Estimates, from a fitted model

# ML-estimated lattice constant a [angstroms]
Y3AlTe7Ni [P63] | 10.35
Tb4AlRu [F-43m] | 12.57
PbIr4 [P2_13, #198] | 5.561
LaHfGe3 [P6_3/mmc, #194] | 5.982
Ba2MgAlGe2 [P4/nmm, #129] | 4.867
Co2C9O12 [Pm-3, #200] | 9.08
Li0.1782Ni0.349Sn0.9492Pd0.5236 [Pm-3m, #221] | 6.272
Cu0.18HfSe1.78S0.22 [P-3m1, #164] | 5.489
CaCr4Rh2Ge6 [P6/mmm, #191] | 6.265
AlVCoRh [F-43m, #216] | 5.866
CrGaNiTi [F-43m, #216] | 6.42
Rb3Te12AsO40 [Pn-3m, #224] | 9.76
EuCo10Mo2 [I4/mmm, #139] | 6.98
Na4CdP5BrO15 [P4, #75] | 10.28
Tl2Pd2O7 [Fd-3m, #227] | 10.20
HfZrNbCrMoN5 [Fm-3m] | 3.875
Ba3Lu2Zn5O10.9Se0.1 [F-43m, #216] | 9.32
Hf0.994C0.006PbO4 [I4_1/amd, #141] | 5.345
Ge3Si2As6O25 [P-31c, #163] | 6.42
DyAgCdAs2 [P-3m1, #164] | 4.334
BaLa0.8Ti0.2Fe2O5.91 [Pm-3m] | 3.963
Ta0.99Nb0.01H2 [I4/mmm, #139] | 3.538
NdPd3.14Cu1.86 [P6/mmm, #191] | 5.220
Ba4TaMn3S12 [R-3m, #166] | 7.12
Sm3Ti6N11 [P4bm] | 7.04
Gd4.1CoMg0.9 [F-43m, #216] | 13.25
SiCd5 [R32] | 8.02
AlAgGe [P4/nmm, #129] | 6.152
Ti0.99C0.47Al0.03N0.51 [Fm-3m, #225] | 4.105
Co3PtN [Pm-3m] | 3.658
Tl17As2 [P6_3/mmc, #194] | 8.25
Na2SeBr6 [Fm-3m] | 9.53